Estimates for ideal, clean interfaces

estimated r2SCAN+rVV10 gives R-3m AgScO2(01-12) on Pnma SrZnO2(101) an ideal work of separation of 1.32 J/m².